Estimates for ideal, clean interfaces

With estimated r²SCAN+rVV10, we obtain for bcc Cr (100) on orthorhombic RbO (001) (remark: this method failed a lab check: work of separation) a separation work of 0.34 J/m².
Calculations on bcc W (100) on h-YInO₃ (101̄0) with estimated r²SCAN+rVV10 (remark: this method failed a lab check: work of separation) yield a separation work of 2.97 J/m².
Calculations on orthorhombic Ca₂Si (001) on hexagonal MoSe₂ (0001) with estimated r²SCAN+rVV10 yield a separation work of 0.76 J/m².
With estimated r²SCAN+rVV10, we obtain for trigonal Ta₂C (011̄1) on antifluorite Ir₂P (100) a separation work of 5.88 J/m².
Calculations on orthorhombic SrSnO₃ (010) on PbFCl-type LaSF (001) with estimated r²SCAN+rVV10 yield a separation work of 1.59 J/m².
Calculations on L12 HfIr₃ (100) on tetragonal Si₃Ge (110) [diamond structure (100)] with estimated r²SCAN+rVV10 (remark: this method failed a lab check: work of separation) yield a separation work of 5.27 J/m².
With estimated r²SCAN+rVV10, we obtain for rock-salt TbAs (100) on cubic MgPd (110) a separation work of 1.5 J/m².
Calculations on Pnma PdGe(011) on P63/mmc Ru(10-10) with estimated r²SCAN+rVV10 yield a separation work of 3.42 J/m².